Neural-network predictions (not simulated directly)

GdBiFe2O6 (Pm) by an ML model of an optimally tuned hybrid with spin-orbit coupling -> estimated band gap 3.06 eV
CdTe(110) on a cubic LaAlO3(110) substrate by ML-r2SCAN+rVV10 with HSE06 band edges -> E_v(CdTe) - E_v(LaAlO3) 2.18 eV
InSe(0001) [P63/mmc] on an AgCd2GaS4(010) substrate by ML-r2SCAN+rVV10 with HSE06 band edges -> E_v(InSe) - E_v(AgCd2GaS4) 0.69 eV
amorphous 64.7HfO2–17.4Al2O3–15.6SiO2–2.4Nb2O5 (mol%) by ML-r2SCAN+rVV10 (remark: a learned potential made the glass) -> formation energy per atom (E_form) -3.44 eV atom⁻¹
Fm-3m Au(111) on P213 CoSi(111) by ML-r2SCAN+rVV10 (remark: this method failed a lab check) -> ideal work of separation 2.84 J m-2
Zr6Sc7Sb3Te15 (I4/mmm) by ML-r2SCAN+rVV10 -> G 39.8 GPa
CaSiO3 (Imma), interstitial Si, in the growth that favours it most by ML-r2SCAN with HSE06 band edges (remark: further charges may be stable) -> E_form (E_F at midgap) 6.40 eV
MgCuGe2O6 (R3) by ML-DFT-r2SCAN -> E_form -1.81 eV atom⁻¹